compound  space group  method  result
K₂ZnSiSe₃S  Cm  ML-DFT (r2SCAN)  mean lattice thermal conductivity with one isotope of each element at 300 K by the Boltzmann equation in r2SCAN 1.0 W/(m K)
Rb₃VS₄  Pnma  ML-hybrid DFT (HSE06)  predicted band gap 2.7 eV